{"compound": "zinc tin trioxide", "space_group": "R-3, rhombohedral", "system": "interstitial hydrogen atom (H_i)", "method": "ML-DD-RSH-CAM", "remark": "further charges may be stable", "trap level E_t − E_v (0/+) [eV]": 4.66}
{"compound": "TaAlSi38C40", "space_group": "Pmm2, orthorhombic", "system": "(100) surface, from the bulk band edges", "method": "ML-hybrid DFT (HSE06)", "IP [eV]": 5.89}